Machine-learning estimates, not calculations

| crystal | method | remark | result |
|---|---|---|---|
| tetragonal Ta5Si3(110) covered by tetragonal Mo5Si3(110) | ML-estimated r2SCAN+rVV10 | - | interface separation energy 5.87 J/m^2 |
| Ce(111)–PtSi(111) interface | ML-estimated r2SCAN+rVV10 | this method has passed no lab check, and failed one on pairs that react | work of interfacial separation per unit area 3.2 J/m^2 |
| Os(0001)–Sr-ended SrZrO3(101) interface | ML-estimated r2SCAN+rVV10 | this method failed a lab check: a work of adhesion's change between two substrates | work of interfacial separation per unit area 0.92 J/m^2 |
| tetragonal LaCuOSe(100) covered by rhombohedral RbTbS2(10-14) | ML-estimated r2SCAN+rVV10 | - | interface separation energy 0.99 J/m^2 |
| P63/mmc LaSeF(10-10) on P63/mmc YSF(10-10) | ML-estimated r2SCAN+rVV10 | - | interface separation energy 0.71 J/m^2 |
| cubic Rb2Te(111) covered by hexagonal Tc(0001) | ML-estimated r2SCAN+rVV10 | this method failed a lab check: work of separation | interface separation energy 0.88 J/m^2 |
| rhombohedral NaHoS2(0001) covered by monoclinic Ta2Te3(20-1) | ML-estimated r2SCAN+rVV10 | this method failed a lab check: work of separation | interface separation energy 0.29 J/m^2 |
| tetragonal In(110) covered by monoclinic TiO(201) | ML-estimated r2SCAN+rVV10 | - | interface separation energy 1.69 J/m^2 |
| rhombohedral MnTiO3(01-12) covered by tetragonal Gd2BiO2(101) | ML-estimated r2SCAN+rVV10 | this method failed a lab check: work of separation | interface separation energy 1.69 J/m^2 |
| Fm-3m Al(100) on R-3m MoB2(10-14) | ML-estimated r2SCAN+rVV10 | - | interface separation energy 2.78 J/m^2 |
| P63mc CdS(10-10) on P4/mmm K2PdCl4(100) | ML-estimated r2SCAN+rVV10 | - | interface separation energy 0.23 J/m^2 |
| rhombohedral PtCoO2(0001) covered by cubic YSe(100) | ML-estimated r2SCAN+rVV10 | - | interface separation energy 4.46 J/m^2 |
| cubic Nb(100) covered by cubic TmTl(111) | ML-estimated r2SCAN+rVV10 | - | interface separation energy 2.72 J/m^2 |
| rhombohedral InF3(10-14) covered by orthorhombic Ir2Si(010) | ML-estimated r2SCAN+rVV10 | this method failed a lab check: work of separation | interface separation energy 1.41 J/m^2 |
| Fm-3m Pt(100) on P-3m1 BaMg2As2(0001) | ML-estimated r2SCAN+rVV10 | this method failed a lab check: work of separation | interface separation energy 2.65 J/m^2 |
| P21 Te2O5(001) on R-3m NaInSe2(11-20) | ML-estimated r2SCAN+rVV10 | - | interface separation energy 0.72 J/m^2 |
| Fm-3m CoSi2(111) on Fm-3m Cu(100) | ML-estimated r2SCAN+rVV10 | - | interface separation energy 3.03 J/m^2 |
| tetragonal SrZnF4(101) covered by monoclinic NbSe3(001) | ML-estimated r2SCAN+rVV10 | this method failed a lab check: work of separation | interface separation energy 0.49 J/m^2 |
| tetragonal AgAlS2(103) covered by trigonal Ba5Nb4O15(0001) | ML-estimated r2SCAN+rVV10 | - | interface separation energy 0.62 J/m^2 |
| hexagonal PtSb(10-10) covered by hexagonal Cr2AlC(10-10) | ML-estimated r2SCAN+rVV10 | - | interface separation energy 1.46 J/m^2 |
| orthorhombic Cu3Sn(100) covered by cubic NdHg(111) | ML-estimated r2SCAN+rVV10 | - | interface separation energy 2.02 J/m^2 |
| Pmmn TaNi3(100) on Pm-3n Nb3Au(110) | ML-estimated r2SCAN+rVV10 | - | interface separation energy 4.51 J/m^2 |
| hexagonal Nb2GaC(0001) covered by orthorhombic PdGe(111) | ML-estimated r2SCAN+rVV10 | - | interface separation energy 4.12 J/m^2 |
| P-6m2 MoP(10-10) on C2/m TaTe2(20-1) | ML-estimated r2SCAN+rVV10 | - | interface separation energy 0.56 J/m^2 |
| tetragonal Ca2ZnN2(110) covered by cubic Rh2P(111) | ML-estimated r2SCAN+rVV10 | this method failed a lab check: work of separation | interface separation energy 1.77 J/m^2 |
| cubic CdS(110) covered by monoclinic MgWO4(110) | ML-estimated r2SCAN+rVV10 | - | interface separation energy 0.44 J/m^2 |
| orthorhombic AlTaO4(001) covered by rhombohedral KNO3(11-20) | ML-estimated r2SCAN+rVV10 | - | interface separation energy 0.4 J/m^2 |
| orthorhombic Ca3GeO(121) covered by cubic Si(111) | ML-estimated r2SCAN+rVV10 | - | interface separation energy 1.89 J/m^2 |
| cubic Cs(110) covered by tetragonal Hf3Te2(001) | ML-estimated r2SCAN+rVV10 | - | interface separation energy 0.56 J/m^2 |
| hexagonal MgB2(0001) covered by cubic ScAs(100) | ML-estimated r2SCAN+rVV10 | - | interface separation energy 2.28 J/m^2 |
| cubic Ge(110) covered by tetragonal Cs2HgO2(001) | ML-estimated r2SCAN+rVV10 | - | interface separation energy 0.29 J/m^2 |
| Im-3m Ta(110) on Pm-3m K3OI(100) | ML-estimated r2SCAN+rVV10 | this method failed a lab check: work of separation | interface separation energy 1.85 J/m^2 |